## tetragonal Au9ZrSc2 in P4/mmm, tetragonal, neutral V(Sc) center, Sc-rich limit
ML-DFT-r2SCAN results
formation energy: 2.45 eV